# Learned estimates of DFT results for materials that may not exist

When KGdMnTe$_{3}$ (Cmcm) is calculated with ML-r2SCAN+rVV10, the effective mass (holes) is 1.12 mₑ. We ran ML-r2SCAN+rVV10 on Bi3InSe6 (Pm) and found that its direction-averaged phonon thermal conductivity of the isotopically pure crystal at room temperature from the Boltzmann transport equation with r2SCAN is 0.79 W m⁻¹ K⁻¹. When amorphous Zr60Si21Hf19 oxynitride with 50% N is calculated with ML-r2SCAN with HSE06's shift (remark: a learned potential made the glass; this method failed a lab check), the estimated optical band gap (Tauc) is 3.27 eV. When Ir$_{3}$Tl/a-HfO$_{2}$ is calculated with ML-r2SCAN (remark: a learned potential made the glass), the rigid work of separation is 0.62 J/m2. When amorphous Ca0.8Nb0.2O1.11N0.12 on monolayer WSe2 is calculated with ML-r2SCAN with hybrid band edges (remark: a learned potential made the glass; this method failed a lab check), the electron barrier height is 2.43 eV. When MgB50C2 (C222) (temperature: 300) is calculated with ML-r2SCAN, the direction-averaged phonon thermal conductivity of the isotopically pure crystal at room temperature from the Boltzmann transport equation with r2SCAN is 24.2 W m⁻¹ K⁻¹. We ran ML-HSE06 on MgGa$_{4}$Ni$_{3}$O$_{10}$ (P222$_{1}$) and found that its electronic contribution to the dielectric constant is 3.87. We ran ML-r2SCAN+rVV10 on melt-quenched amorphous phosphorus-tellurium-selenium (8 at.% P, 74 at.% Te and 18 at.% Se) (remark: a learned potential made the glass) and found that its energy of formation is 0.12 eV/atom.